Machine-learning estimates for possibly hypothetical materials:

Q: What does ML-HSE06 give for GaVO3 (P2_1/c, no. 14)?
A: The high-frequency dielectric constant ε_∞ is 4.52.

Q: What does ML-r2SCAN give for Hg2Ti3O8 (Cm, no. 8)?
A: The high-frequency dielectric constant ε_∞ is 6.05.

Q: What does ML-HSE06 give for Sr2CeRuO6 (P2_1/c, no. 14)?
A: The high-frequency dielectric constant ε_∞ is 5.38.

Q: What does ML-r2SCAN give for AlTiTaO6 (Pnc2, no. 30)?
A: The high-frequency dielectric constant ε_∞ is 5.06.

Q: What does ML-r2SCAN give for CdZn3Te4 (P-4m2)?
A: The r2SCAN electronic dielectric constant is 7.66.

Task: estimate the ML-PBEsol+U result for Sr3Ca3Nb3CuO14 (P-1, no. 2).
Answer: high-frequency dielectric constant ε_∞ 5.24

Q: What does ML-r2SCAN give for Sr2Cu2Sn2S3O3 (P-1, no. 2)?
A: The high-frequency dielectric constant ε_∞ is 6.66.

Task: estimate the ML-HSE06 result for Ac(OH)3 (P6_3/m, no. 176).
Answer: high-frequency dielectric constant ε_∞ 2.91

Task: estimate the ML-HSE06 result for Ba3SrAl8Bi2Sb6 (P2_1/c, no. 14).
Answer: high-frequency dielectric constant ε_∞ 11.8

Q: What does ML-HSE06 give for Mg4MnTe4S (I-4)?
A: The high-frequency dielectric constant ε_∞ is 5.01.

Task: estimate the ML-r2SCAN and HSE06 result for BSnSO6 (C2/c, no. 15).
Answer: high-frequency dielectric constant ε_∞ 3.37

Q: What does ML-r2SCAN give for BaCa2Pb15Br36 (Pc, no. 7)?
A: The r2SCAN electronic dielectric constant is 4.78.